- Na3TiGe3O9F (C2/m): ML-DFT-r2SCAN (remark: without LO-TO splitting) highest Γ-point phonon frequency 886 cm^-1
- CdO₄Sr₃ (Pm3̄m): ML-r2SCANh (remark: without LO-TO splitting) highest Γ-point phonon frequency 329 cm^-1
- F₈Fe₃Li₂ (P1̄): ML-r2SCAN+U (remark: without LO-TO splitting) highest Γ-point phonon frequency 510 cm^-1
- (H3O)2CsGaF6 (Pa-3): ML-DFT-r2SCAN (remark: without LO-TO splitting) highest Γ-point phonon frequency 3185 cm^-1
- P₂Rh₂Sr (P4/nmm): ML-DFT-r2SCAN (remark: without LO-TO splitting) highest Γ-point phonon frequency 360 cm^-1
- Yb3Ga4Ge6 (C2/m): ML-DFT-r2SCAN (remark: without LO-TO splitting) highest Γ-point phonon frequency 247 cm^-1
- Br₂GdI₄Rb₃ (C2): ML-r2SCAN+rVV10 (remark: without LO-TO splitting) highest Γ-point phonon frequency 158 cm^-1
- ZnCN2 (P63/mmc): ML-DFT-r2SCAN (remark: without LO-TO splitting) highest Γ-point phonon frequency 2142 cm^-1
- CaInMgTaO6 (Pc): ML-DFT-r2SCAN (remark: without LO-TO splitting) highest Γ-point phonon frequency 783 cm^-1
- Na2ZnAlF7 (Imma): ML-DFT-r2SCAN (remark: without LO-TO splitting) highest Γ-point phonon frequency 666 cm^-1
- In₂O₉Si₄ (P6₃/m): ML-r2SCANh (remark: without LO-TO splitting) highest Γ-point phonon frequency 1178 cm^-1
- Nb6Ir3Pd7 (P-4m2): ML-DFT-r2SCAN (remark: without LO-TO splitting) highest Γ-point phonon frequency 235 cm^-1
- CCo₇Ge₄Zr₂ (Cmmm): ML-DFT-r2SCAN (remark: without LO-TO splitting) highest Γ-point phonon frequency 640 cm^-1
- Ba₂BiFeO₆ (Fm3̄m): ML-DFT-r2SCAN (remark: without LO-TO splitting) highest Γ-point phonon frequency 622 cm^-1
- MoO₃ (I4₁md): ML-r2SCAN+U (remark: without LO-TO splitting) highest Γ-point phonon frequency 1023 cm^-1
- Ca₉CdO₁₀ (C2/m): ML-DFT-r2SCAN (remark: without LO-TO splitting) highest Γ-point phonon frequency 495 cm^-1
- YZnO2F (R3m): ML-DFT-r2SCAN (remark: without LO-TO splitting) highest Γ-point phonon frequency 589 cm^-1
- ZnCdHgGeTe2S2 (C2/c): ML-DFT-r2SCAN (remark: without LO-TO splitting) highest Γ-point phonon frequency 322 cm^-1
- Cs₂H₆Pt (Fm3̄m): ML-DFT-r2SCAN (remark: without LO-TO splitting) highest Γ-point phonon frequency 2126 cm^-1
- CuHgO₄P (P4̄2₁m): ML-DFT-r2SCAN (remark: without LO-TO splitting) highest Γ-point phonon frequency 1084 cm^-1
- Ba₂CaMoO₆ (P2₁/c): ML-DFT-r2SCAN (remark: without LO-TO splitting) highest Γ-point phonon frequency 795 cm^-1
- BaGa₂O₆Sn (P4₂22): ML-DFT-r2SCAN (remark: without LO-TO splitting) highest Γ-point phonon frequency 777 cm^-1
- As₄Au₃Fe (Cm): ML-DFT-r2SCAN (remark: without LO-TO splitting) highest Γ-point phonon frequency 263 cm^-1
- CuWO3F2 (P21/m): ML-DFT-r2SCAN (remark: without LO-TO splitting) highest Γ-point phonon frequency 1003 cm^-1